Surrogate-model predictions

{"formula": "4H-SiC", "case": "nearest-neighbor pair of Se replacing a Si atom and substitutional Be on the Si sublattice", "xc": "ML-estimated HSE06", "equilibrium binding energy at the valence band's top [eV]": 0.82}
{"formula": "GaN", "sg": "P63mc", "case": "vacancy-mediated F diffusion, wurtzite, on N's site, paired with a vacancy of N, charge +1", "xc": "ML-estimated r2SCAN", "activation energy for migration [eV]": 3.81}
{"formula": "rutile GeO2", "sg": "P42/mnm", "case": "B_Ge-Mg_Ge complex", "xc": "ML-estimated HSE06", "remark": "shallow levels aren't counted", "transition level for +1/0 relative to the VBM [eV]": 0.25}
{"formula": "Al2O3", "sg": "C2/m", "case": "Cr migration by the interstitial mechanism, θ-phase, charge +1", "xc": "estimated r2SCAN", "activation energy for migration [eV]": 0.39}
{"formula": "monoclinic HfO2", "sg": "P21/c", "case": "complex of an extra N atom between lattice sites and the Sc_Hf substitutional defect at nearest-neighbour separation", "xc": "estimated HSE06", "equilibrium binding energy at the conduction band's bottom [eV]": -0.44}
{"formula": "silicon", "case": "Au on the Si site paired with Sn substituting for Si", "xc": "surrogate HSE06", "remark": "shallow levels aren't counted", "transition level above valence band (0/-1) [eV]": 0.67}
{"formula": "2H-WS2", "sg": "P63/mmc", "case": "nearest-neighbour configuration of O at a site normally held by S and the P_W substitutional defect", "xc": "ML-predicted HSE06", "binding energy (positive if they attract) (O_S(0) + P_W(0) → O_S–P_W(0)) [eV]": 0.07}
{"formula": "bulk hexagonal BN", "case": "one O atom in place of a host N atom directly beside the Ag-on-B substitution", "xc": "ML-estimated HSE06", "remark": "shallow levels aren't counted", "thermodynamic 0/-1 level above the valence band [eV]": 1.78}
{"formula": "ZrO2", "case": "C_O–V_O complex [+2], monoclinic", "xc": "estimated HSE06", "migration barrier [eV]": 2.27}
{"formula": "2H-MoS2", "case": "W_Mo-Y_Mo pair", "xc": "surrogate HSE06", "remark": "shallow levels aren't counted", "thermodynamic charge transition level (-1/-2) from the valence band [eV]": 0.66}
{"formula": "diamond-cubic Ge", "sg": "Fd-3m", "case": "complex of Zn substituting for Ge and Te substituting for Ge at nearest-neighbour separation", "xc": "surrogate HSE06", "charge-conserving binding energy for Te_Ge(+2) + Zn_Ge(-2) → Te_Ge–Zn_Ge(0) [eV]": 1.45}
{"formula": "c-In2O3", "case": "Ga_In-Fe_i pair", "xc": "estimated HSE06", "neutral-state association energy [eV]": 0.29}
{"formula": "SiO2", "case": "mobile interstitial N, q = +1, α-quartz", "xc": "ML-r2SCAN", "hopping barrier for long-range diffusion [eV]": 1.48}
{"formula": "TaN", "sg": "P-6m2", "case": "F(Ta) diffusing via V(Ta), WC-type", "xc": "ML-predicted r2SCAN", "migration barrier [eV]": 3.78}
{"formula": "C-type Sc2O3", "case": "N-on-O substitution paired with substitutional P on the O site at nearest-neighbour distance", "xc": "surrogate HSE06", "remark": "shallow levels aren't counted", "ε(+4/+2) − E_V [eV]": 2.48}
{"formula": "cubic GaAs", "case": "complex of Se substituting for As and a vacancy on the Ga sublattice at nearest-neighbour separation", "xc": "estimated HSE06", "binding energy for all-neutral constituents [eV]": 2.01}